Machine-learning estimates, not calculations

We ran ML-r²SCAN+rVV10 on P6₃/mmc Ti(101̄0) deposited on Fm3̄m Cu(111) and found that its interface separation energy is 3.81 J/m².
We ran ML-r²SCAN+rVV10 on I4/mmm MoSi₂(101) deposited on P3̄m1 MgAl₂C₂(0001) (remark: this method failed a lab check: work of separation) and found that its interface separation energy is 2 J/m².
We ran ML-r²SCAN+rVV10 on P4/mmm CoPt(100) deposited on I4̄2m V₃S(110) and found that its interface separation energy is 3.9 J/m².
We ran ML-r²SCAN+rVV10 on R3̄m CaCN₂(011̄2) deposited on P4₂/ncm AuBr(001) and found that its interface separation energy is 0.26 J/m².
When Pm3̄n Nb₃Ge(100) deposited on Fm3̄m KBr(100) is calculated with ML-r²SCAN+rVV10 (remark: this method failed a lab check: work of separation), the interface separation energy is 0.57 J/m².
We ran ML-r²SCAN+rVV10 on Au(001) on Ti5Si3(10−10) (Mn5Si3 structure) (remark: this method has passed no lab check, and failed one on pairs that react) and found that its work of interfacial separation per unit area is 3.24 J/m².
When Im3̄m Li(100) deposited on Pm3̄m SrTiO₃(100) is calculated with ML-r²SCAN+rVV10 (remark: this method failed a lab check: work of separation), the interface separation energy is 1.72 J/m².
When the Pt₃Sn(111)–NiSi₂(111) interface is calculated with ML-r²SCAN+rVV10 (remark: this method has passed no lab check, and failed one on pairs that react), the work of interfacial separation per unit area is 3.08 J/m².
We ran ML-r²SCAN+rVV10 on Pnma Pd₃B(001) deposited on Cmce BaSiN₂(010) (remark: this method failed a lab check: work of separation) and found that its interface separation energy is 1.05 J/m².
When Fm3̄m NiSi₂(110) deposited on P3̄m1 Ge₂Sb₂Te₅(0001) is calculated with ML-r²SCAN+rVV10 (remark: this method failed a lab check: work of separation), the interface separation energy is 0.45 J/m².
When P42/mnm FeF2(110) on Fm-3m MgO(100) is calculated with ML-r²SCAN+rVV10, the interface separation energy is 1.06 J/m².
We ran ML-r²SCAN+rVV10 on La(001) on KMgF3(110) (cubic perovskite structure) (remark: this method failed a lab check: a work of adhesion's change between two substrates) and found that its work of interfacial separation per unit area is 0.68 J/m².
We ran ML-r²SCAN+rVV10 on I41/amd Zr9S2(001) on I-42d SiO2(001) (remark: this method failed a lab check: work of separation) and found that its interface separation energy is 3.26 J/m².
When C2/m Pt₃Si(111̄) deposited on Pnnm FeSe₂(001) is calculated with ML-r²SCAN+rVV10 (remark: this method failed a lab check: work of separation), the interface separation energy is 2.16 J/m².
We ran ML-r²SCAN+rVV10 on Pm-3m BaMoO3(100) on P63/mmc InSe(0001) (remark: this method failed a lab check: work of separation) and found that its interface separation energy is 0.76 J/m².
We ran ML-r²SCAN+rVV10 on P3̄m1 CaMg₂N₂(0001) deposited on Fm3̄m HgF₂(111) and found that its interface separation energy is 2.26 J/m².